Machine-learning estimates, not calculations

A strontium–rhenium defect pair (Sr_{Hf}–Re_{Hf}) in monoclinic hafnium dioxide was studied in estimated HSE06 (remark: shallow levels aren't counted), where its (0/-) defect level above the top of the valence band equals 3.04 eV.